These calculated values have been blurred a little, so none is exact

## ZnO, copper–tin defect pair (Cu_Zn–Sn_Zn)
approximate HSE06 results
binding energy of the complex for (Cu_Zn-Sn_Zn)⁺ from Cu_Zn⁰ + Sn_Zn⁺ (energy cost of separating the pair): 0.52 eV

## 4H-SiC (P63mc), Si on C's site next to Si on C's site
approximate HSE06 results
binding energy of the complex for (Si_C-Si_C)²⁺ from Si_C⁺ + Si_C⁺ (energy cost of separating the pair): 0.77 eV

## sinoite (Si2N2O), vacancy–vacancy defect pair (Vac_O–Vac_Si)
approximate HSE06 results
remark: the host may rearrange around v_Si(-2); v_Si can rearrange into a lower defect
binding energy of the complex for (Vac_O-Vac_Si)²⁻ from Vac_O⁰ + Vac_Si²⁻ (energy cost of separating the pair): 3.15 eV

## monoclinic HfO2, indium–lutetium defect pair (In_Hf–Lu_Hf)
approximate HSE06 results
remark: the host may rearrange around In_Hf–Lu_Hf(0)
binding energy of the complex for neutral defects (energy cost of separating the pair): 1.43 eV

## Cu2O (Pn-3m), Mg on Cu's site next to Mg on Cu's site
approximate HSE06 results
remark: the host may rearrange around Mg_Cu–Mg_Cu(0)
binding energy of the complex for Fermi energy at mid-gap (energy cost of separating the pair): 0.71 eV

## AlN, boron–zirconium defect pair (B_Al–Zr_Al)
approximate HSE06 results
binding energy of the complex for (B_Al-Zr_Al)⁻ from B_Al⁰ + Zr_Al⁻ (energy cost of separating the pair): 0.73 eV

## beta-Si3N4 (P63/m), Hf on Si's site next to interstitial O
approximate HSE06 results
binding energy of the complex for neutral defects (energy cost of separating the pair): 0.72 eV

## InP, zinc–vacancy defect pair (Zn_In–Vac_P)
approximate HSE06 results
binding energy of the complex for (Zn_In-Vac_P)⁰ from Zn_In⁻ + Vac_P⁺ (energy cost of separating the pair): 0.88 eV